Neural-network predictions for known or invented materials.

compound	symmetry	system	functional	result
As1 Cu1 O1 Sc1	P4/nmm	-	ML-r²SCAN	Poisson's ratio 0.353
Ga2 S3	Cc	-	ML-DD-r²SCANH	minimum direct energy gap less the fundamental gap with the dielectric-dependent hybrid DD-r²SCANH 0.003 eV
O12 Te3 W1	Cmce	-	ML-r²SCAN	hole–LO-phonon Fröhlich coupling αh 4.7
Mn1 O6 Sr2 Ti1	P4/mmm	temp. 300 K	ML-r²SCAN+U	median vg (heat carriers) 3.79 km s⁻¹